Estimates, from a fitted model

For each compound: ML-estimated χ [eV]; ML-estimated formation enthalpy [eV/atom]; ML-estimated incompressibility [GPa]; ML-estimated Debye temperature [K]
H8C2S2N4I3Cl 3.05 -0.12 10.4 166
SeF6 4.50 -1.62 6.9 152
CeLa2Br9 3.61 -2.31 29.5 171
Li5SiSb3 3.11 -0.51 32.6 285
CH5N2SbBr3 3.65 -0.31 11.0 169
In0.8Ga0.2P 4.24 -0.38 71 323
CsK2P 0.87 -0.40 17.7 169
BaLi4Ca2Si2N6 -0.01 -1.13 95 559
Ga1.8Sc0.2O3 3.89 -2.42 191 566
CH6NSiCl3 1.92 -0.66 8.8 222
Hg3P2 3.72 0.01 39.3 138
Cs3P 0.57 -0.39 13.6 108
AsCl5 4.85 -0.59 7.6 149
Zn2O 4.02 -0.97 79 291
Te0.64Se0.36 4.65 -0.03 19.7 156
ZrRb5F9 -0.57 -3.43 28.4 242
H6PbCNF3 2.45 -0.95 20.6 234
SrKSb 1.85 -0.90 25.3 201
Ta3CsCl16 4.14 -1.58 10.1 134
CH5N2GeBr3 3.46 -0.42 10.6 180
BeSiP2 4.36 -0.50 105 657
GeH6CI3N 3.76 -0.28 10.7 156
GeO 3.72 -1.41 39.6 380
RbHgTi3S3N3 3.44 -1.22 57 271